Estimated by a model fitted to DFT

With ML-r2SCAN+rVV10, we obtain for PtCoO2(11-20) on top of RbNdS2(10-14) (remark: this method failed a lab check: work of separation) an ideal work of separation (W_sep) of 1.24 J/m^2.
With ML-r2SCAN+rVV10, we obtain for a Pt(111) coating on LaPO4(001) (remark: this method failed a lab check: a work of adhesion's change between two substrates) a separation work of 0.87 J/m^2.
With ML-r2SCAN+rVV10, we obtain for Fm-3m Cu(111) on P6/mmm NbAu2(10-10) an ideal work of separation (W_sep) of 3.76 J/m^2.
Calculations on P21/c MoO2(100) on P2/c YTaO4(11-1) with ML-r2SCAN+rVV10 (remark: this method failed a lab check: work of separation) yield an ideal work of separation (W_sep) of 1.34 J/m^2.